Values estimated by a neural network (not simulated directly).

compound & space group & case & method & E$_f$ (close antisite pair) [eV] \\
\hline
LiAc$_2$SbO$_6$ & C2/m & Li/Ac site exchange, charge: 0 & ML-DFT (r2SCAN) & 2.5 \\
KSnP & P6$_3$mc & K/Sn site exchange, charge: 0 & ML-DFT (r2SCAN) & 2.0 \\